Estimates from a network trained on simulations for possibly hypothetical materials (not simulated directly).

- BP (001)–La$_3$In interface: ML-r²SCAN with HSE06 band edges (remark: this method failed a lab check) electron barrier 0.84 eV